Properties predicted by machine learning for materials that may not exist

Calculations on LaIr2 on GaN(000-1) with ML-DFT (r2SCAN) yield a specific interfacial energy of 1.24 J m-2.
With ML-DFT (r2SCAN), we obtain for a V4As3/CdS(0001) Schottky contact a specific interfacial energy of 0.57 J m-2.
With ML-DFT (r2SCAN), we obtain for NbB on α-Ga2O3(0001) a specific interfacial energy of -0.12 J m-2.
With ML-DFT (r2SCAN), we obtain for a CuAl2/β-Ga2O3(010) Schottky contact a specific interfacial energy of -1.77 J m-2.
With ML-DFT (r2SCAN), we obtain for a HfAl3/AlGaAs2(110) Schottky contact a specific interfacial energy of 1.07 J m-2.
Calculations on a RuO2/diamond(110) Schottky contact with ML-DFT (r2SCAN) yield a specific interfacial energy of 3.04 J m-2.
Calculations on a ZrH/β-Ga2O3(-201) Schottky contact with ML-DFT (r2SCAN) yield a specific interfacial energy of -4.43 J m-2.
With ML-DFT (r2SCAN), we obtain for a V3Rh/AlGaSb2(001) Schottky contact a specific interfacial energy of 0.86 J m-2.
Calculations on a PdSb/Cd2SeTe(110) Schottky contact with ML-DFT (r2SCAN) yield a specific interfacial energy of 0.62 J m-2.
Calculations on NbIr3 on 6H-SiC(000-1) with ML-DFT (r2SCAN) yield a specific interfacial energy of 1.37 J m-2.
Calculations on an Er5Si3/Si(110) Schottky contact with ML-DFT (r2SCAN) yield a specific interfacial energy of 0.62 J m-2.
With ML-DFT (r2SCAN), we obtain for a La2Ni3/GaSb(110) Schottky contact a specific interfacial energy of -1.42 J m-2.
Calculations on a Hf5Ge3/InAs(001) Schottky contact with ML-DFT (r2SCAN) yield a specific interfacial energy of 0.08 J m-2.
Calculations on ErSb on 3C-SiC(001) with ML-DFT (r2SCAN) yield a specific interfacial energy of 2.18 J m-2.
With ML-DFT (r2SCAN), we obtain for Ni2P on CdSe(000-1) a specific interfacial energy of 0.93 J m-2.
Calculations on a FeNi/InAlP2(110) Schottky contact with ML-DFT (r2SCAN) yield a specific interfacial energy of 1.63 J m-2.